1. NiInGe (P4/mbm, no. 127), (301) surface: ML-LDA WF 4.59 eV
2. HoNiBi (Cm), (111) surface: ML-r2SCAN WF 3.66 eV
3. CeN2 (I4/mcm), (001) surface: ML-r2SCAN WF 3.12 eV
4. InSi24As8 (P-3m1), (0001) surface: ML-r2SCAN WF 4.67 eV